Surrogate-model predictions

## F-43m AlSb (110) covered by P63/mmc Tm (0001)
ML-predicted r2SCAN+rVV10 results
remark: this method failed a lab check: work of separation
ideal work of separation: 2.16 J m⁻²

## Fddd RuGa2 (111) covered by Pmmn Ag3Sn (100)
ML-predicted r2SCAN+rVV10 results
remark: this method failed a lab check: work of separation
ideal work of separation: 1.76 J m⁻²

## P63/mcm Hf5Al3N (10-10) covered by R-3m PtCoO2 (0001)
ML-predicted r2SCAN+rVV10 results
ideal work of separation: 6.35 J m⁻²

## P6222 NbGe2 (10-11) covered by Fm-3m Al (100)
ML-predicted r2SCAN+rVV10 results
ideal work of separation: 2.46 J m⁻²

## Pm-3m TiRe(110) on P-31c Ti3O(0001)
ML-predicted r2SCAN+rVV10 results
ideal work of separation: 5.06 J m⁻²

## Fm-3m Ag(111) on C2/m In2Ge2O7(010)
ML-predicted r2SCAN+rVV10 results
remark: this method failed a lab check: work of separation
ideal work of separation: 1.21 J m⁻²

## Pnma SrNbO3 (010) covered by Im-3m V (110)
ML-predicted r2SCAN+rVV10 results
ideal work of separation: 3.29 J m⁻²

## C2/c Ta2O5 (110) covered by Cmcm Ta3N5 (110)
ML-predicted r2SCAN+rVV10 results
ideal work of separation: 1.41 J m⁻²

## Pnnm InS (101) covered by R3m GeTe (11-20)
ML-predicted r2SCAN+rVV10 results
ideal work of separation: 0.44 J m⁻²

## Mg (0001)/rutile-type TiO2 (100)
ML-predicted r2SCAN+rVV10 results
remark: this method failed a lab check: a work of adhesion's change between two substrates
ideal work of separation: 1.27 J m⁻²

## Fm-3m CaTe (100) covered by I4/mcm Mo5Si3 (100)
ML-predicted r2SCAN+rVV10 results
remark: this method failed a lab check: work of separation
ideal work of separation: 1.52 J m⁻²

## Pm-3m BaSnO3 (100) covered by Pm-3m SrHg (100)
ML-predicted r2SCAN+rVV10 results
remark: this method failed a lab check: work of separation
ideal work of separation: 3.24 J m⁻²

## Ga (010)/rutile-type TiO2 (101)
ML-predicted r2SCAN+rVV10 results
remark: this method failed a lab check: a work of adhesion's change between two substrates
ideal work of separation: 0.9 J m⁻²

## Fddd SrN6 (011) covered by P213 PdGa (110)
ML-predicted r2SCAN+rVV10 results
remark: this method failed a lab check: work of separation
ideal work of separation: 0.45 J m⁻²

## R-3c AlF3 (01-12) covered by P-31m CdAs2O6 (10-10)
ML-predicted r2SCAN+rVV10 results
ideal work of separation: 1.41 J m⁻²

## P-3m1 Sm2O2Se(01-11) on F-43m ZnS(100)
ML-predicted r2SCAN+rVV10 results
ideal work of separation: 0.67 J m⁻²